Estimates, from a fitted model

For each compound: ML-estimated forbidden gap [eV]; ML-estimated highest phonon frequency [cm⁻¹]; ML-estimated formation enthalpy [eV/atom]; ML-estimated Young's modulus [GPa]
K$_{1.001}$Ba$_{0.998}$Ce$_{0.001}$PO$_{4}$, 7.34 1047 -3.02 67
Ta$_{2}$Ni$_{0.6}$Co$_{0.4}$S$_{5}$, 0.25 429 -1.01 100
ZnCu$_{1.4}$Ag$_{0.6}$SnS$_{4}$, 1.50 360 -0.56 70
Ce$_{0.2}$La$_{0.8}$NbO$_{4}$, 3.86 818 -3.42 120
AgIn$_{2}$SbS$_{2}$, 0.94 298 -0.39 44
CuInS$_{0.49}$Se$_{1.51}$, 1.10 303 -0.54 61
NaInSnS$_{3.98}$Cs$_{0.02}$, 2.43 374 -0.83 30
CrBr0.15Cl2.85, 2.08 388 -1.41 38
SnS$_{0.26}$O$_{0.74}$, 1.03 493 -1.20 56
MnPO$_{3}$, 5.46 1107 -2.40 100
Cs$_{8}$Ca$_{3}$Bi$_{3}$Te$_{14}$As$_{7}$, 0.68 243 -0.80 28
GdDySe3, 1.45 214 -2.09 79
Sn2As2Se5, 1.05 230 -0.32 51
NaTaIn$_{2}$O$_{6}$, 3.79 769 -2.36 180
Sr$_{2}$MgAs$_{2}$, 1.57 266 -1.19 66
Ba$_{1.88}$Sr$_{0.12}$AgSi$_{3}$, 0.22 419 -0.52 77
CsAl$_{0.2}$W$_{1.8}$O$_{6}$, 3.38 1033 -2.33 100
SrAlSnH, 0.54 1150 -0.49 72
SbS, 1.29 302 -0.27 37
PbS$_{0.17}$Se$_{0.83}$, 0.23 62.9 -0.49 68
SrLa$_{2}$WO$_{7}$, 3.65 833 -3.25 140
cubic Cs$_{0.5}$Rb$_{0.5}$SnIBr$_{2}$ (Pm$\bar{3}$m), 1.60 98.2 -1.23 21
KSi2N3, 5.27 1019 -1.22 270
Al$_{1.98}$B$_{0.02}$O$_{3}$, 8.51 868 -3.47 370
EuAg$_{2}$GeSe$_{4}$, 1.76 268 -0.79 39
Hg$_{9}$MoAs$_{3}$H$_{3}$S$_{14}$, 2.01 975 -0.21 30
Cu$_{1.4208}$Mn$_{0.4992}$O$_{0.99}$N$_{0.09}$, 1.85 610 -0.89 80
EuTbO$_{3}$, 3.63 568 -3.68 180
KVGeSe4, 1.18 344 -0.81 29
monoclinic Li$_{2}$Al$_{2}$SiSe$_{6}$ (Cc), 3.61 488 -1.08 45
Pb0.4Ca0.3Sr0.3Mo0.94Cr0.06O4, 3.22 915 -2.28 78
Ba$_{2}$NBr, 1.92 340 -1.52 50